GaNb₃(PO₄)₆ (R3)
functional: ML-HSE06 hybrid DFT
high-frequency dielectric constant ε∞: 3.1

C₁₀H₈CuN₂O₆PV (P-1)
functional: ML-r2SCAN+rVV10 and HSE06
high-frequency dielectric constant ε∞: 3.1

BaAl(BO3)F2 (P63/m)
functional: ML-r2SCAN meta-GGA
high-frequency dielectric constant ε∞: 2.7

SnIrTe (P21/c)
functional: ML-r2SCAN meta-GGA
high-frequency dielectric constant ε∞: 19